Neural-network predictions for materials that may not exist (not simulated directly):

Calculations on a-Hf-La-Zr-Si-O (cation ratio Hf:La:Zr:Si = 46:25:17:12) with ML-r2SCAN (remark: a learned potential made the glass) yield a static dielectric constant of 19.3.
With ML-r²SCAN+rVV10, we obtain for CuAu(101) on top of NbN(110) (remark: this method failed a lab check) a work of separation of 2.63 J/m².
Calculations on La2YFe10O19 in C2 with ML-PBEsol (remark: without LO-TO splitting) yield a highest zone-center phonon of 647 cm⁻¹.
With ML-HSE06 + SOC, we obtain for Si0.75Ge0.25/Si on GaAs(110) (remark: this method failed a lab check) an electron barrier from the first layer into the second of -0.14 eV.
Calculations on orthorhombic LaRe2GeC (112) in Cmcm, orthorhombic with ML-RPBE yield an adsorption energy of N by RPBE of -1.26 eV.
With ML-r²SCAN with HSE06's shift, we obtain for a-Zr23.8Nb7.8Hf3.9O43.9N20.6 (remark: a learned potential made the glass; this method failed a lab check) a predicted Tauc gap of 3.20 eV.
With ML-r2SCAN, we obtain for orthorhombic LaY2Mg2 intermetallic in Cmcm, orthorhombic a plasma frequency of 2.38 eV.
Calculations on an AlGaN (Al fraction 0.1875)/In0.25Al0.125Ga0.625N heterostructure grown on AlN(0001) with ML-HSE06 + SOC (remark: this method failed a lab check) yield a hole barrier from the first layer into the second of -0.41 eV.
Calculations on monoclinic Ca2ZnAsN in P21/m, monoclinic with ML-r2SCAN yield an electronic permittivity of 7.77.
With ML-r2SCAN, we obtain for the (101) surface plane of orthorhombic Hf7Co7Cu10Sn7 intermetallic in Pnma, orthorhombic a work function of 4.30 eV.
With ML-r²SCAN+rVV10, we obtain for monoclinic hafnium tungstate in C2/c, monoclinic a mean lattice thermal conductivity with one isotope of each element at 300 K by the Boltzmann equation in r2SCAN of 3.4 W/(m K).
Calculations on amorphous Zr76Al17Ti7 oxide with ML-r²SCAN+rVV10 (remark: a learned potential made the glass) yield a density of 5.10 g/cm³.
Calculations on orthorhombic Li6HfW2F18 (lithium hafnium tungsten fluoride) in Fmm2, orthorhombic with ML-HSE06 yield a predicted band gap of 2.68 eV.
With ML-r²SCAN+rVV10 with HSE06 band edges, we obtain for SrNb2O6(010) with a Rb2Te(110) overlayer a valence offset (film less substrate) of 2.71 eV.
Calculations on a film of amorphous BaO1.29Ti0.14 on InAs with ML-r²SCAN with hybrid band edges (remark: a learned potential made the glass; this method failed a lab check) yield an electron barrier of 2.59 eV.
With ML-r2SCAN, we obtain for cubic Ba2Cd2SiTe6 in F-43m, cubic a mean lattice thermal conductivity with one isotope of each element at 300 K by the Boltzmann equation in r2SCAN of 0.42 W/(m K).